To the reader: each result here is what a machine-learned model estimates the named functional would give, not a calculation or measurement. Some random noise has been added.

For the binding energy (cost of moving the two defects far apart, all species neutral) for Na at a site normally held by Ge and C on a host lattice site side by side in germanium, the ML-estimated HSE06 value is 1.1 eV.
For reference, the ML-estimated r2SCAN solute segregation energy (energy with the dopant at its preferred interface site less that with it in the semiconductor) for a single vanadium interstitial at the interface that Ge(001) forms with LaS (relaxed from COD 1539531) (remark: an idealized interface) is -1.3 eV.
Going by ML-estimated r2SCAN, the relaxed separation work for Al3Sc(111) deposited over 1.3e15 H atoms per square centimetre on C49-type TiSi2(111) (remark: not checked against measurements) should be about 0.7 J/m².
ML-estimated HSE06 puts the trap binding energy (last interstitial only, all species neutral, positive if trapped) for an extra Ti atom between lattice sites attached to the vacancy-centred Sn4V cluster in Ge at about 2.0 eV.
Going by ML-estimated HSE06, the binding energy (drop in energy from two distant neutral defects to one neutral pair) for substitutional Ga on the Si site in the first coordination shell of one Ni atom in place of a host Si atom in Si (Fd-3m) should be 0.6 eV.
When a complex of one Na atom in an interstitial position and Ta at a site normally held by Si at nearest-neighbour separation in silicon is treated with ML-estimated HSE06, the complex binding energy (sum of the two neutral formation energies minus that of the neutral pair) is about 2.2 eV.
For the binding energy (neutral pair relative to its separate neutral parts, positive if bound) for the Cr_Cu substitutional defect immediately neighbouring the Sb-on-Cu substitution in Cu2O (Pn-3m), the ML-estimated HSE06 value is 1.7 eV.
Applied to Bi(0001) bonded to rock salt-type VC(001) with S at a dose of 9.7e14 cm^-2 in between (remark: this method has passed no lab check, and failed one on pairs that react), ML-estimated r2SCAN+rVV10 gives the film-substrate work of separation (including relaxation, with the impurity remaining on the surface where it is more stable) as 0.4 J/m2.
The binding energy (cost of moving the two defects far apart, all species neutral) obtained with ML-estimated HSE06 for the nearest-neighbour configuration of interstitial F and vanadium at an interstitial site in GaP (F-43m) is about 2.2 eV.
Result for the Ti interstitial attached to a single Zn2V defect in Si, ML-estimated HSE06 level, interstitial detachment energy (cost of moving the added interstitial far from the cluster, all species neutral): 2.5 eV.
With ML-estimated HSE06, the incremental interstitial binding energy for the complex formed when Ru at an interstitial site joins the AsV complex in Ge (Fd-3m) (remark: all defects neutral) is 3.5 eV.
The entry for the Cu_i defect adjacent to Pd at an interstitial site in BAs records the ML-estimated HSE06 neutral complex binding energy as 1.0 eV.
The ML-estimated HSE06 number for the binding energy (separated minus paired, all defects neutral) of one Fe atom in an interstitial position and a single Li atom replacing Zn side by side in InGaZnO4 (P2/m) is 3.71 eV.
